Within ML-DFT-r2SCAN, Sc3Zr8Al [P2/m] is found to have a plasma frequency of 2.39 eV.

Within ML-DFT-r2SCAN, Al6GaZn5 [C2/m, #12] is found to have a plasma frequency of 9.91 eV.

ZrHf2BN [Cmcm, #63] was studied in ML-DFT-r2SCAN, where its plasma frequency equals 3.97 eV.

Within ML-DFT-r2SCAN, Ga3Rh4Mg [Pmmm, #47] is found to have a plasma frequency of 4.53 eV.

PrTeS [Cmcm, #63] was studied in ML-r²SCAN+rVV10, where its plasma frequency equals 4.45 eV.

La14Al4Ge11 [Fddd] was studied in ML-DFT-r2SCAN, where its plasma frequency equals 1.43 eV.

Ti3MoRh2 [P4/mmm] was studied in ML-DFT-r2SCAN, where its plasma frequency equals 3.88 eV.

Within ML-DFT-r2SCAN, InCo4Zr4 [P2/m, #10] is found to have a plasma frequency of 2.15 eV.